Properties predicted by machine learning for real and hypothetical materials:

| crystal | functional | remark | work of separation W_sep [J/m²] |
|---|---|---|---|
| two-layer BiCl3 slab | ML-r2SCAN+rVV10 | this method failed a lab check | 0.192 |
| two-layer SnGeSe4 slab | ML-r2SCAN+rVV10 | this method failed a lab check | 0.265 |
| two-layer ClO2 slab | ML-r2SCAN+rVV10 | this method failed a lab check | 0.218 |
| two-layer LaI2 slab | ML-r2SCAN+rVV10 | this method failed a lab check | 0.211 |
| bilayer CrBr3 | ML-r2SCAN+rVV10 | this method failed a lab check | 0.202 |
| bilayer Ta2ITe6 | ML-r2SCAN+rVV10 | this method failed a lab check | 0.329 |
| two-layer FeTe slab | ML-r2SCAN+rVV10 | this method failed a lab check | 0.324 |
| bilayer FeCl2 | ML-r2SCAN+rVV10 | this method failed a lab check | 0.207 |
| two-layer PdPS slab | ML-r2SCAN+rVV10 | this method failed a lab check | 0.440 |
| two-layer ScHI slab | ML-r2SCAN+rVV10 | this method failed a lab check | 0.246 |
| bilayer NbOBr2 | ML-r2SCAN+rVV10 | this method failed a lab check | 0.226 |
| two-layer MnGa2S4 slab | ML-r2SCAN+rVV10 | this method failed a lab check | 0.298 |
| bilayer TcTeSe3 | ML-r2SCAN+rVV10 | this method failed a lab check | 0.325 |
| two-layer MoTeSe4 slab | ML-r2SCAN+rVV10 | this method failed a lab check | 0.312 |
| two-layer Zr2GeAsTe2 slab | ML-r2SCAN+rVV10 | this method failed a lab check | 0.412 |
| bilayer ScCl(ClH)2 | ML-r2SCAN+rVV10 | this method failed a lab check | 0.179 |